Estimates, from a fitted model

For each compound: ML-estimated bandgap [eV]; ML-estimated enthalpy of formation [eV per atom]; ML-estimated volume per atom [Å³ per atom]; ML-estimated Debye characteristic temperature [K]; ML-estimated static permittivity
Cd3Nb6Rb12Cl8O20: 3.88, -2.39, 20, 243, 10.8
K0.8Cs1.2SnCl6: 4.48, -1.75, 30, 141, 6.3
Co2O3: 1.51, -1.27, 9.0, 619, 12.6
BaSrZn0.9Ni0.1WO6: 3.40, -2.70, 12.9, 360, 22.8
BiSCl0.75Br0.25: 1.85, -0.68, 26, 161, 44.3
MnSiAg2O4 (space group Pc, No. 7): 2.42, -1.78, 13.1, 278, 9.2
Bi2HgSe4: 0.60, -0.30, 28, 149, 79
WPdO4: 1.69, -1.66, 12.3, 303, 11.8
PrSb3S6: 1.31, -0.80, 24, 229, 49.6
AgMgAsS4: 2.17, -0.56, 22, 253, 10.5
ZnCeCsSe3: 2.41, -1.68, 32, 166, 10.1
SrHgGeTe4: 1.02, -0.63, 33, 148, 16.2
Zn0.99Ga0.01As0.01S0.99: 3.53, -1.04, 19.8, 342, 8.5
Li3CoC5.75Ge0.25N6: 4.16, -0.14, 14.7, 323, 5.6
Cd0.97Co0.03O: 2.46, -1.32, 13.0, 337, 18.6
MnRb2O2: 2.55, -1.66, 20, 229, 9.8
Ho1.2Fe0.8TiO5 (space group Cmcm, No. 63): 2.13, -3.17, 12.0, 501, 22.0
Cs2Si3Sb2S10: 2.73, -0.86, 27, 196, 13.9
Tl3TaS3.4Se0.6: 2.02, -0.70, 28, 116, 18.2
Fe4Dy2Ba2O11: 1.87, -2.65, 12.7, 425, 26.2
K4Zr3S15: 2.43, -1.30, 25, 258, 10.5
Fe2Mo4O11: 0.85, -1.90, 11.2, 451, 17.0
Lu0.3Dy0.7VO4: 3.63, -3.16, 13.3, 411, 11.1
Mg0.75Zn0.25Ta2O6: 4.36, -3.05, 11.3, 483, 28.2